Surrogate-model predictions

formula & system & method & binding energy (attraction positive) for Ca_Hf(-2) + Cu_Zr(-1) → Ca_Hf–Cu_Zr(-3) [eV] \\
\hline
Hf0.5Zr0.5O2 in hafnia's polar orthorhombic form, with Hf and Zr in alternate (001) planes & Ca on Hf's site next to Cu on Zr's site & ML-predicted HSE06 & 0.27 \\